Output of a DFT surrogate

We ran ML-r2SCAN shifted to the HSE06 gap on Ta15MoO40F (space group C2) and found that its estimated offset of the absorption onset above the band gap is 0.674 eV.
When Cu5Pd2 (space group I4/mmm, No. 139) is calculated with ML-r2SCAN, the minimum principal-axis bare plasma energy ħω_p,min is 6.45 eV.
When a vacant O site (Va_O) in GeW2O8 (space group P2_13, No. 198) is calculated with ML-DD-RSH-CAM (remark: further charges may be stable), the (+/0) defect level below the bottom of the conduction band is 1.96 eV.
When La5Hf6TiN6 (space group Cm, No. 8) is calculated with ML-r2SCAN, the E_coh is 6.32 eV per atom.